Crystal	Symmetry	Method	Conduction spin splitting [meV]
In3LaS4Se2	I41/amd	ML-r2SCAN+SOC	0.0
O16PtSi2Ti4Zn2	Pmna	ML-r2SCAN+SOC	0.0
F3Ge3O4P	P1	ML-r2SCAN+SOC	2.3
Rb2HBiO3	Pnma	ML-r2SCAN+SOC	0.0
Cs2K2Sb2Zn	R-3m	ML-r2SCAN+SOC	0.0
Cl2Cs3F5Hg2	I4/mmm	ML-r2SCAN+SOC	0.0
Ge6H8V2O6	C2/c	ML-r2SCAN+SOC	0.0
P2TeSeI2	Pm	ML-r2SCAN+SOC	17.7
Na3P2S8Y	C2/c	ML-r2SCAN+SOC	0.0
As2MgMo	P63/mmc	ML-r2SCAN+SOC	0.0
KHgCl3	P63/mmc	ML-r2SCAN+SOC	0.0
O3S5SiSr4V2	P21/m	ML-r2SCAN+SOC	0.0
Br4Zr	P-421m	ML-r2SCAN+SOC	0.1
SnGeS2	P21/c	ML-r2SCAN+SOC	0.0
Ca3YP3	P213	ML-r2SCAN+SOC	0.1
C11H10Cu2I2N2Br	P-1	ML-r2SCAN+SOC	0.0
Ag2Br6PbSn	R3	ML-r2SCAN+SOC	146.6
HfLiRbS3	P1	ML-r2SCAN+SOC	0.6
AcHgIO6	P312	ML-r2SCAN+SOC	0.3
Al3NbO14Si2Sr3	P321	ML-r2SCAN+SOC	0.5
LiPoAs2	P-1	ML-r2SCAN+SOC	0.0
C10H10Cl2N2Rh	P-1	ML-r2SCAN+SOC	0.0
YTa7O19	P-6c2	ML-r2SCAN+SOC	46.9